Predictions of a model fitted to DFT for possibly hypothetical materials:

With ML-r2SCAN+rVV10, we obtain for ordered Hg0.5Zn0.5Se (space group I-42d) a K/G of 3.1.
With ML-r2SCAN, we obtain for Th2FeZn10 (space group Pbam) a K/G of 2.0.